Output of a DFT surrogate for real and hypothetical materials

With ML-r²SCAN on a learned potential's paths, we obtain for Vac_Si migration in BaIrSi2 (P2_1/m, monoclinic) (path: the easiest) a migration energy barrier of 1.9 eV. Calculations on Va_V migration in V4CrPt5 (P4/mmm, tetragonal) (path: the easiest) with ML-r²SCAN on a learned potential's paths yield a migration energy barrier of 1.6 eV. With ML-r²SCAN on a learned potential's paths, we obtain for Te migration by the vacancy mechanism in NaBTeO5 (C2/c) (charge: 2, path: the easiest) a migration energy barrier of 2.3 eV. Calculations on Vac_Sr migration in Sr4Ni4Te9O3 (P6_3/mmc, hexagonal) (ion charge: 2, path: the easiest) with ML-r²SCAN+U on a learned potential's paths yield a migration energy barrier of 1.4 eV. With ML-r²SCAN on a learned potential's paths, we obtain for Vac_Ca migration in calcium orthogermanate (Ca2GeO4) (P2_1/c, monoclinic) (ion charge: 2, path: the easiest) a migration energy barrier of 1.3 eV. With ML-HSE06 on a learned potential's paths, we obtain for interstitial Br (Br_i) diffusion in magnesium bromide (MgBr2) (Pnma, orthorhombic) (ion charge: -1, path: the easiest) a migration energy barrier of 0.0 eV. Calculations on Vac_O migration in thulium aluminum garnet (Tm3Al5O12) (ion charge: -2, path: the easiest) with ML-r²SCAN on a learned potential's paths yield a migration energy barrier of 0.9 eV. With ML-r²SCAN on a learned potential's paths, we obtain for Vac_Al migration in SrPdAl3 (I4mm, tetragonal) (path: the easiest) a migration energy barrier of 0.8 eV. With ML-HSE06 on a learned potential's paths, we obtain for Vac_Zn migration in K2Sr2Al2ZnSb10 (P4/nmm, tetragonal) (ion charge: 2, path: the easiest) a migration energy barrier of 1.0 eV. With ML-HSE06 on a learned potential's paths, we obtain for Cd migration by the interstitial mechanism in BaCdSiS4 (Ama2) (charge: 1, path: the easiest) a migration energy barrier of 0.5 eV. With ML-HSE06 on a learned potential's paths, we obtain for Sb migration by the interstitial mechanism in InSi2Sb (P41212) (path: the easiest) a migration energy barrier of 0.5 eV. Calculations on Vac_Mn migration in HgMn2N3 (R-3m, rhombohedral) (ion charge: 2, path: the easiest) with ML-r²SCAN on a learned potential's paths yield a migration energy barrier of 1.8 eV.